Estimated by a model fitted to DFT

## NiAs-type RhTe(10-11) on top of trigonal Pr2O3(0001)
ML-estimated r2SCAN+rVV10 results
remark: this method failed a lab check: work of separation
W_sep: 1.08 J/m^2